Crystal & Space group & Case & Method & Remark & Result \\
\hline
ordered Ce$_{5}$Si$_{0.25}$Ge$_{0.75}$As$_{2}$ & #12 & - & ML-r2SCAN meta-GGA & - & resistivity times mean free path along best axis 42.8 ×10⁻¹⁶ Ω m² \\
MoEr$_{22}$YSe$_{24}$S$_{24}$ & #1 & - & ML-r2SCAN meta-GGA & - & Young's modulus 87 GPa \\
Al$_{3}$RuSc & #221 & - & ML-r2SCAN meta-GGA & - & unscreened plasma energy of free electrons 3.51 eV \\
V$_{2}$O$_{11}$Te$_{2}$ & #15 & - & ML-r2SCAN meta-GGA & - & electron density of states mass 3.9 m_e \\
ZnFe2GeN4 & P21212 & - & ML-r2SCAN meta-GGA & - & net magnetic moment 0.001 μB/atom \\
BiMoHf$_{4}$ & #12 & - & ML-r2SCAN meta-GGA & - & rms Fermi velocity 3.63 ×10⁵ m/s \\
Ru$_{5}$FeSc$_{2}$B$_{2}$ & #127 & - & ML-r2SCAN meta-GGA & - & reflectance (633 nm) 54.7 % \\
ZrAgS$_{2}$ & #166 & - & ML-r2SCAN meta-GGA & - & interband ε2 (1 eV) 1.90 \\
Mg$_{6}$Ra$_{2}$BaAs$_{6}$ & #164 & at 300 K & ML-r2SCAN+rVV10 & - & median lifetime (heat carriers) 15.6 ps \\
InAg$_{12}$Mg$_{3}$ & #123 & - & ML-r2SCAN meta-GGA & - & mean sound speed 1.95 km/s \\
ordered LaPtIn$_{0.5}$Al$_{1.5}$ & #8 & - & ML-r2SCAN meta-GGA & - & interband ε2 (3 eV) 11.3 \\
Ag$_{4}$InK & #71 & - & ML-r2SCAN meta-GGA & probably metallic, and in good metals electrons carry most of the heat & minimum lattice thermal conductivity 0.425 W/(m K) \\